AlOF (Cmcm) by ML-r²SCAN => static dielectric constant 6.3
Ba₄PdTi₂O₁₀ (Cmce) by ML-r2SCAN0 => static dielectric constant 23
Ba₅Cu₄V₆O₂₄ (I4₁22) by ML-HSE06 => static dielectric constant 12
RaNi4O8 (R-3m) by ML-r2SCAN+U, with HSE06's ε∞ => static dielectric constant 10